Surrogate-model predictions (not calculations).

Calculations on P63/mmc Ti2GaN(0001) on a P-3m1 MgO2H2(0001) substrate with ML-r2SCAN+rVV10 with HSE06 band edges (remark: this method failed a lab check) yield a Schottky barrier height for electrons of 2.69 eV.